Approximate values from a learned model for possibly hypothetical materials (not calculations)

We ran ML-r²SCAN on NaLiBr2O4F4 (space group P1) and found that its electronic contribution to the dielectric constant is 2.46.